crystal	space group	system	theory	remark	result
CuBeGaSe₃	#8	substitutional vanadium impurity at the copper site, in the growth that favours it most	ML-r²SCAN with HSE06 band edges	further charges may be stable	midgap formation energy 1.85 eV
InGaSb2	P-4m2	K on Sb's site	an ML model of the study of a defect (r²SCAN+rVV10, against HSE06's band edges)	further charges may be stable	E_f(defect) at EF = (EV + EC)/2 for the most favorable chemical potentials 2.59 eV
Bi₃Al₅O₁₂	#230	substitutional titanium impurity at the aluminum site (Ti_Al), in the growth that favours it most	ML-r²SCAN with HSE06 band edges	further charges may be stable	midgap formation energy 0.75 eV
Si	#227	iridium at a substitutional site (Ir_Si), in the growth that favours it most	ML-r²SCAN with HSE06 band edges	further charges may be stable	midgap formation energy 2.20 eV